Surrogate-model predictions for possibly hypothetical materials (not simulated directly).

When Ti16AcBi8Sc7O48 [P-1, #2] is calculated with ML-r²SCAN, the rigidity modulus is 58 GPa.
When Tl2Ge2S5 [C2/c, #15] is calculated with ML-r2SCAN+rVV10, the rigidity modulus is 9.0 GPa.
When Th2Rh6H (thorium rhodium hydride) [Fm-3m, #225] is calculated with ML-r²SCAN, the rigidity modulus is 64 GPa.
We ran ML-r²SCAN on intermetallic Sc4MgSr4 [C2/m, #12] and found that its rigidity modulus is 13.2 GPa.
We ran ML-r2SCAN+rVV10 on La5CdSe4 (lanthanum cadmium selenide) [R32, #155] and found that its rigidity modulus is 29.0 GPa.
When Li4Hg2Po2TeSe7 [P-42m, #111] is calculated with ML-r2SCAN+rVV10, the rigidity modulus is 12.4 GPa.
We ran ML-r²SCAN on La2HfSnAs (lanthanum hafnium tin arsenide) [P4/mmm, #123] and found that its rigidity modulus is 34.5 GPa.
We ran ML-r²SCAN on ordered Ba0.5Ca0.5Pd [Fm-3m, #225] and found that its rigidity modulus is 15.6 GPa.
When C22H28Cl6O2Sn2 [P-1, #2] is calculated with ML-r2SCAN+rVV10, the rigidity modulus is 5.2 GPa.
We ran ML-r²SCAN on Nd3Mg2Zn4 [C2/m] and found that its rigidity modulus is 26.3 GPa.
When LiBAs2O7 [C2, #5] is calculated with ML-r2SCAN+rVV10, the rigidity modulus is 52 GPa.
When NiSi2S2 [I-42d] is calculated with ML-r²SCAN, the rigidity modulus is 45.1 GPa.
When In2TeSe [P-6m2] is calculated with ML-r²SCAN, the rigidity modulus is 11.4 GPa.
We ran ML-r²SCAN on intermetallic LiPd2In2Sn [P63/mmc, #194] and found that its rigidity modulus is 32.8 GPa.
When intermetallic CaAg5Zn2 [Immm, #71] is calculated with ML-PBEsol, the rigidity modulus is 21.5 GPa.
We ran ML-r²SCAN on PaFeSb (protactinium iron antimonide) [F-43m, #216] and found that its rigidity modulus is 51 GPa.
When BiSb3S6 [Pmn21, #31] is calculated with ML-r2SCAN+rVV10, the rigidity modulus is 15.8 GPa.
We ran ML-r2SCAN+rVV10 on Li2CdSiSe4 [Pmn21, #31] and found that its rigidity modulus is 14.8 GPa.
When C20H34N2NiO10 [P-1, #2] is calculated with ML-r2SCAN+rVV10, the rigidity modulus is 8.0 GPa.
We ran ML-PBEsol on La3U2Ta21B2As3N27 [I4/mmm, #139] and found that its rigidity modulus is 131 GPa.
We ran ML-r²SCAN on MgAl2SiN4 [Cmc21] and found that its rigidity modulus is 120 GPa.
We ran ML-r²SCAN on intermetallic LaY3Ti4Al16 [I4/mmm, #139] and found that its rigidity modulus is 72 GPa.
We ran ML-r²SCAN on Zr5Ga7Co3Rh6 [C2/m] and found that its rigidity modulus is 68 GPa.
When Cu2ZnSn2Ta2O12 [P222, #16] is calculated with ML-r2SCAN+U, the rigidity modulus is 88 GPa.
When Rb2ZrGeSe5 [Cmcm] is calculated with ML-r²SCAN, the rigidity modulus is 12.8 GPa.
We ran ML-r²SCAN on Nb4MoSb4 (niobium molybdenum antimonide) [I4/m, #87] and found that its rigidity modulus is 55 GPa.
We ran ML-r2SCAN+rVV10 on Sr3Fe13Ge18As6Pt [C2/c, #15] and found that its rigidity modulus is 68 GPa.
When Li12B2P3O4(PO4)3 [P21, #4] is calculated with ML-r2SCAN+rVV10, the rigidity modulus is 34.7 GPa.
When intermetallic Rb6Ca2Pd [P-3m1, #164] is calculated with ML-r2SCAN+rVV10, the rigidity modulus is 3.60 GPa.
When SiAgAsS [P63mc, #186] is calculated with ML-r2SCAN+rVV10, the rigidity modulus is 24.6 GPa.
We ran ML-r²SCAN on intermetallic Ti5Mn3 [P4/mmm, #123] and found that its rigidity modulus is 47.8 GPa.
When CsGeTe2 [C2/c, #15] is calculated with ML-r²SCAN, the rigidity modulus is 4.75 GPa.